# Estimates from a network trained on simulations for known or invented materials

## interface of SiGe (Ge content 46.875%) with Si0.8125Ge0.125Sn0.0625, pseudomorphic on Ge0.9Sn0.1(110)
ML-HSE06 + spin-orbit coupling results
remark: this method failed a lab check
VBO (first layer relative to the second layer): 0.1 eV

## interface of InAlAs (In content 62.5%) with Si0.0625Ge0.8125Sn0.125, pseudomorphic on GaAs(001)
ML-HSE06 + spin-orbit coupling results
remark: this method failed a lab check
VBO (first layer relative to the second layer): -0.8 eV